Q: What does ML-r2SCAN with HSE06's shift give for amorphous Fe44Si34Al22 oxide (remark: a learned potential made the glass; this method failed a lab check)?
A: The predicted Tauc gap energy ET is 4.4 eV.

Task: estimate the ML-r2SCAN with HSE06's shift result for amorphous Zn0.5W0.19Ge0.18In0.13O1.63 (remark: a learned potential made the glass; this method failed a lab check).
Answer: predicted Tauc gap energy ET 3.8 eV

Task: estimate the ML-r2SCAN with HSE06's shift result for amorphous Ge31S31Se38 (remark: a learned potential made the glass; this method failed a lab check).
Answer: predicted Tauc gap energy ET 1.8 eV

Q: What does ML-r2SCAN with HSE06's shift give for amorphous La0.52Pb0.16Nb0.16In0.16O1.58 (remark: a learned potential made the glass; this method failed a lab check)?
A: The predicted Tauc gap energy ET is 3.6 eV.

Q: What does ML-r2SCAN with HSE06's shift give for amorphous Ta0.55Nb0.39La0.06O2.44 (remark: a learned potential made the glass; this method failed a lab check)?
A: The predicted Tauc gap energy ET is 4.4 eV.

Task: estimate the ML-r2SCAN with HSE06's shift result for amorphous hafnium yttrium oxynitride (Y/(Hf+Y) = 0.32, N/(N+O) = 0.47) (remark: a learned potential made the glass; this method failed a lab check).
Answer: predicted Tauc gap energy ET 3.3 eV

Task: estimate the ML-r2SCAN with HSE06's shift result for amorphous Ta0.47La0.28Zr0.25O2.1 (remark: a learned potential made the glass; this method failed a lab check).
Answer: predicted Tauc gap energy ET 5.0 eV

Q: What does ML-r2SCAN with HSE06's shift give for amorphous Al55Si25Mg20 oxide (remark: a learned potential made the glass; this method failed a lab check)?
A: The predicted Tauc gap energy ET is 5.7 eV.